NiMnZn4 (space group C2/m) | ML-r2SCAN+rVV10 | E_coh per atom: 2.61 eV per atom
Ti14Sb3P3C22 (space group P-42m, #111) | ML-DFT (r2SCAN) | modulus of elasticity: 292 GPa
Si0.90625Ge0.09375–Si heterointerface, (110) orientation, at the in-plane lattice constant of GaAs | ML-HSE06+SOC | estimated energy gap of Si0.90625Ge0.09375: 0.85 eV
CsSbBr4F2 (space group P4_2/m, #84) | ML-r2SCAN+SOC | valence-band spin-splitting strength α_v: 0.0000 eV Å
Cu3AlS3 (space group Pnma, #62), sulfur interstitial, growth conditions most conducive to defect formation | ML-r2SCAN with HSE06 band edges (remark: further charges may be stable) | E_form at the VBM (q = +2): 2.18 eV
Ba3Sr3Sn2SO (space group R3m, #160), T = 300 K | ML-r2SCAN+rVV10 | ω at 50% κ_ph accumulation: 34.5 cm^-1
AlMg14Cr (space group P-6m2, #187) | ML-DFT (r2SCAN) | −ε_1/ε_2 at 633 nm: 1.99
Al4N5H3 (space group P3, #143), T = 300 K | ML-DFT (r2SCAN) | specific-heat-weighted anharmonic phonon linewidth in percent of frequency: 1.26
Ba2LaYB4Ru2 (space group P4mm, #99) | ML-DFT (r2SCAN) | energy of the lowest plasmon mode: 10.7 eV
SrSnP4O12 (space group C2/c, #15) | ML-r2SCAN shifted to the HSE06 gap | long-wavelength refractive index: 1.66
CaGaAlSe4 (space group P4/nbm) | ML-r2SCAN+rVV10 shifted to the HSE06 gap | Abbe coefficient: 13.8
Ca4Al6O12Se (space group I-43m, #217) | ML-DFT (r2SCAN) | energy distance from the lowest conduction band to the next: 2.11 eV
HfSnSe4 (space group P2/m, #10) | ML-r2SCAN+rVV10 | Pugh ratio (K/G): 1.75
CoAg2Si (space group Cmcm, #63) | ML-DFT (r2SCAN) | E_coh per atom: 3.77 eV per atom
ordered Al0.5In0.4Ga0.1 (space group P4/mmm, #123) | ML-DFT (r2SCAN) | imaginary part of the interband dielectric function at 1.25 eV: 45.0
Pmn21 Ag3PS4(010) on P-3m1 CaZn2P2(10-11) | ML-r2SCAN+rVV10 with HSE06 band edges | CBM of Ag3PS4 relative to CaZn2P2: -0.57 eV